Estimates, from a fitted model

For each compound: ML-estimated energy gap [eV]; ML-estimated formation energy [eV atom⁻¹]; ML-estimated linear coefficient of thermal expansion [10⁻⁶ K⁻¹]; ML-estimated Debye characteristic temperature [K]
Nd2SeS2: 2.57, -2.41, 10.8, 270
KTaS2O7: 4.44, -2.05, 22.2, 280
Ba2PtN2: 0.65, -0.71, 15.7, 220
Cs2SnI4.72Cl1.28: 1.56, -1.20, 41.2, 100
Ca4.6Sr0.4Sn2As6: 0.74, -0.96, 14.1, 270
AgLa(WO4)2: 3.45, -2.37, 9.6, 290
Pb0.9Fe0.1Y2PdO5: 1.64, -2.57, 9.7, 350
SrIr4In2Ge3.2Si0.8: 0.27, -0.55, 8.8, 280